Machine-learning estimates for real and hypothetical materials

Task: estimate the ML-r2SCAN shifted to the HSE06 gap result for Ba2MgIrO6 [P21/c].
Answer: birefringence at long wavelengths 0.050

Task: estimate the ML-r2SCAN+U shifted to the HSE06 gap result for NaTa(PO4)F [Pna2_1, orthorhombic].
Answer: birefringence at long wavelengths 0.081

Task: estimate the ML-r2SCAN+rVV10 shifted to the HSE06 gap result for K2Lu5TlTe3S8 [P2_1, monoclinic].
Answer: birefringence at long wavelengths 0.36

Task: estimate the ML-r2SCAN+U shifted to the HSE06 gap result for Pd2Ti2F11 [P3221].
Answer: birefringence at long wavelengths 0.068

Task: estimate the ML-r2SCAN shifted to the HSE06 gap result for Na6H4O [Cmcm, orthorhombic].
Answer: birefringence at long wavelengths 0.0135

Task: estimate the ML-r2SCAN+U shifted to the HSE06 gap result for Ga3NiP2O10 [Pm, monoclinic].
Answer: birefringence at long wavelengths 0.078

Task: estimate the ML-r2SCAN+rVV10 shifted to the HSE06 gap result for K2Ga2Sb2Se [C2/m, monoclinic].
Answer: birefringence at long wavelengths 0.63

Task: estimate the ML-r2SCAN shifted to the HSE06 gap result for kesterite Ag2ZnGeSe4.
Answer: birefringence at long wavelengths 0.028

Q: What does ML-r2SCAN shifted to the HSE06 gap give for NTc3O9 [Imma]?
A: The birefringence at long wavelengths is 0.130.

Task: estimate the ML-r2SCAN+rVV10 shifted to the HSE06 gap result for Fr3ScSbAsSe6 [P212121].
Answer: birefringence at long wavelengths 0.183

Q: What does ML-r2SCAN shifted to the HSE06 gap+SOC give for C4H9Br2PO2Cu2 [P-1, triclinic]?
A: The birefringence at long wavelengths is 0.063.

Task: estimate the ML-r2SCAN+rVV10 shifted to the HSE06 gap result for Cu9Te6I2Cl4O18 [Pna2_1, orthorhombic].
Answer: birefringence at long wavelengths 0.154

Q: What does ML-r2SCAN+U shifted to the HSE06 gap give for In2WSbO8 [Cmmm, orthorhombic]?
A: The birefringence at long wavelengths is 0.245.

Q: What does ML-r2SCAN shifted to the HSE06 gap give for Dy2Nb8Cu2O25 [C2]?
A: The birefringence at long wavelengths is 0.076.

Q: What does ML-r2SCAN shifted to the HSE06 gap give for Y5O4Cl7 [C2, monoclinic]?
A: The birefringence at long wavelengths is 0.033.

Task: estimate the ML-r2SCAN+U shifted to the HSE06 gap result for Sr3Ni3PtO8 [R-3m, rhombohedral].
Answer: birefringence at long wavelengths 0.092

Task: estimate the ML-r2SCAN shifted to the HSE06 gap result for BiNbO2(SeO3)2 [P2_1, monoclinic].
Answer: birefringence at long wavelengths 0.095

Task: estimate the ML-r2SCAN+U shifted to the HSE06 gap result for NiMnCl6 [R-3].
Answer: birefringence at long wavelengths 0.050

Q: What does ML-r2SCAN+rVV10 shifted to the HSE06 gap give for C10H10BrClN2OMo [P-1, triclinic]?
A: The birefringence at long wavelengths is 0.33.

Q: What does ML-r2SCAN+rVV10 shifted to the HSE06 gap give for Nb6Ag8Ru2S15O5 [P-42m, tetragonal]?
A: The birefringence at long wavelengths is 0.229.

Task: estimate the ML-r2SCAN shifted to the HSE06 gap result for Li2SrSnF8 [I-4].
Answer: birefringence at long wavelengths 0.0070

Task: estimate the ML-r2SCAN shifted to the HSE06 gap result for TlPdRhF6 [P-31c, trigonal].
Answer: birefringence at long wavelengths 0.036

Q: What does ML-r2SCAN+rVV10 shifted to the HSE06 gap give for Tl3Mo2Br9 [P6_3/mmc, hexagonal]?
A: The birefringence at long wavelengths is 0.042.

Task: estimate the ML-r2SCAN+rVV10 shifted to the HSE06 gap result for AgMg2AlTe4 [I-4, tetragonal].
Answer: birefringence at long wavelengths 0.0132

Q: What does ML-r2SCAN+rVV10 shifted to the HSE06 gap give for Mg3GeF8 [Cmcm, orthorhombic]?
A: The birefringence at long wavelengths is 0.029.

Q: What does ML-r2SCAN+rVV10 shifted to the HSE06 gap give for CsRb2Hg3P2 [R-3m, rhombohedral]?
A: The birefringence at long wavelengths is 0.55.

Task: estimate the ML-r2SCAN shifted to the HSE06 gap result for InAtO3 [R3m].
Answer: birefringence at long wavelengths 0.201

Task: estimate the ML-r2SCAN+rVV10 shifted to the HSE06 gap result for C17H16O3S [P-1, triclinic].
Answer: birefringence at long wavelengths 0.27

Q: What does ML-r2SCAN shifted to the HSE06 gap give for Ba5HfSb6Te4S12 [Pm, monoclinic]?
A: The birefringence at long wavelengths is 0.47.

Q: What does ML-r2SCAN+U shifted to the HSE06 gap give for ZnInF6 [P-1]?
A: The birefringence at long wavelengths is 0.61.

Task: estimate the ML-r2SCAN shifted to the HSE06 gap result for Rb2MgZn2Si2H10 [P-1, triclinic].
Answer: birefringence at long wavelengths 0.131

Q: What does ML-r2SCAN+rVV10 shifted to the HSE06 gap give for Cs5InCl6 [C2/m, monoclinic]?
A: The birefringence at long wavelengths is 0.0013.